Surrogate-model predictions

Q: What does ML-estimated r2SCAN give for Ru interstitial in the 0 charge state in HfO2 (polar orthorhombic)?
A: The migration barrier is 1.88 eV.